Predictions of a model fitted to DFT for materials that may not exist (not simulated directly):

Sr2Ca3O5 in Cmmm, at 300 K by ML-DFT-r2SCAN → median mean free path of heat-carrying phonons 44 nm